Predictions of a model fitted to DFT for possibly hypothetical materials (not simulated directly)

* trigonal Li12Si2RuO14 [#162]: ML-DFT-r2SCAN largest atomic moment 1.21 μB
* cubic KMg4Mn6O15 [#229]: ML-DFT-r2SCAN largest atomic moment 3.04 μB